Machine-learning estimates (not first-principles results):

Pr2Sr2GeO7 (P-421m) / ML-r²SCAN / average longitudinal optical (LO) phonon energy: 53.7 meV
lucabindiite (KAs4O6Cl) / ML-r²SCAN+rVV10 and r²SCAN / average longitudinal optical (LO) phonon energy: 35.3 meV